# Output of a DFT surrogate for real and hypothetical materials (not calculations)

ML-r²SCAN run on orthorhombic ZrTi2Ru in Cmcm, No. 63 finished: absolute spin polarisation at the Fermi level = 1.6 %
ML-r²SCAN run on orthorhombic Cu8Ge2As in Immm, No. 71 finished: modulus of hydrostatic compression = 131 GPa
ML-HSE06 + SOC run on GaAs0.6875P0.3125/In0.5Ga0.5P on GaAs(110) finished: estimated Eg(GaAs0.6875P0.3125) = 1.51 eV
ML-r2SCAN+rVV10 shifted to the HSE06 gap run on triclinic Ca2Cu2ReAs2F18 in P-1, No. 2 finished: refractive index at a wavelength of 589 nm = 1.60
ML-r2SCAN+U+rVV10 run on Na2MoCl6 in R-3 finished: mh* (∥ c) = 3.7 m_e
ML-r²SCAN run on Li3AlCO5 in Pna21 finished: mean sound speed = 4.84 km s⁻¹
ML-r²SCAN run on rhombohedral ScVMn4 in R3m, No. 160 finished: imaginary dielectric function ε2 (interband only) at 0.5 eV = 47
ML-r²SCAN run on CsTlMgSnO4 in R3c finished: estimated minimum direct energy gap = 3.50 eV
ML-r²SCAN run on monoclinic Hf5W5Ti2 in C2/m, No. 12 finished: worst-axis ρ0λ = 18.0 ×10⁻¹⁶ Ω m²
ML-r²SCAN run on tetragonal Zr4Sc8BiSb3Pt2 in I4mm, No. 107 finished: figure of merit ρ0λ = 23.8 ×10⁻¹⁶ Ω m²
ML-r2SCAN+U and HSE06 run on monoclinic YWS4 in C2, No. 5 finished: largest shear piezoelectric modulus d = 16.4 pC/N
ML-r2SCAN+U run on Zn2FeNbO6 in R3 finished: pressure derivative of the band gap = -1 meV/GPa
ML-r²SCAN run on tetragonal CrFe4Cu in P-42m, No. 111 finished: visible transmittance T_vis at a film thickness of 10 nm = 18.5 %
ML-r²SCAN run on (0 0 1)-oriented monoclinic YRuO4 surface in P2_1/c, No. 14, from the bulk band edges finished: conduction band minimum below the vacuum level = 4.89 eV
ML-r2SCAN+rVV10 run on orthorhombic SrCdSnSe4 in Ama2, No. 40 finished: theoretical density = 5.21 g/cm^3
ML-r2SCAN+rVV10 run on trigonal Ta2RhSe4 in P-3m1, No. 164 finished: cohesive energy Ec including the spin-orbit interaction = 5.29 eV/atom
ML-r²SCAN run on Mn2SnSeS2 in Cmc21, (110) surface finished: directionally averaged tensile surface stress = 0.15 N/m
ML-r²SCAN run on hexagonal Ge3Pt2CuAl3 in P-62m, No. 189 finished: imaginary dielectric function ε2 (interband only) at 1.25 eV = 34.3
ML-r²SCAN run on orthorhombic Ba5Al4Te4O7 in Imm2, No. 44 finished: bandgap (r2SCAN, SOC not included) = 2.06 eV
ML-r2SCAN+U run on (10-10)-oriented hexagonal FeYO3 surface in P6_3/mmc, No. 194 finished: directionally averaged tensile surface stress = 1.53 N/m
ML-r2SCAN+rVV10 with HSE06 band edges run on orthorhombic BaAg2GeSe4 in I222, No. 23, H incorporated on the Se sublattice, Δμ at the growth limit of lowest defect ΔHf (remark: further charges may be stable) finished: formation energy in the -1 charge state with the Fermi level at the valence band maximum = 1.91 eV
ML-r²SCAN run on NbVOsSn in P63mc finished: 33 component of the elastic stiffness tensor in Voigt notation = 309 GPa
ML-r²SCAN run on monoclinic Rb8Ti3SiH16N8O8 in C2/c, No. 15 finished: vibrational free energy at 200 K = 138.2 meV/atom
ML-r²SCAN run on trigonal Hg3HfSe2F6 in P-3m1, No. 164 finished: estimated minimum direct energy gap = 3.87 eV
ML-r²SCAN run on orthorhombic SrCaZr2Si2O10 in Pna2_1, No. 33 finished: theoretical density = 4.13 g/cm^3
ML-r²SCAN run on trigonal Ti21Al22Ni17Pt7 in P-3, No. 147 finished: width of the magnon spectrum = 113 meV
ML-r2SCAN with HSE06 band edges run on Gd5Si3/AlGaSb2(001) contact (remark: this method failed a lab check; 4f levels left out) finished: Schottky barrier height for holes = 0.59 eV
ML-r²SCAN run on Pd4PtAu3 in I4/mmm finished: Drude plasma energy (maximum over directions) = 5.58 eV
ML-r²SCAN run on rhombohedral ErGa3(BO3)4 in R32, No. 155, 300 K finished: 4ph percentage of the scattering rate of heat-carrying modes = 12.3
ML-r2SCAN+rVV10 run on Zn3SiAs2S2 in P-4m2, neutral S vacancy, S-rich finished: defect formation energy without geometry optimisation = 4.39 eV
ML-r²SCAN run on rhombohedral HfTi4C4N in R-3m, No. 166 finished: average interband ε₂ between 800 and 2500 nm = 15.1
ML-r2SCAN+rVV10 run on orthorhombic LaIrSb2 in Cmmm, No. 65 finished: wavelength of the dip in reflectivity = 491 nm